Surrogate-model predictions

SiC (P63mc), migration of interstitial oxygen, 4H, charge +2 by ML-r2SCAN => kinetic barrier to long-range diffusion 3.34 eV
GeO2, Cr(i) in charge state 0, rutile by ML-predicted r2SCAN => migration barrier 1.11 eV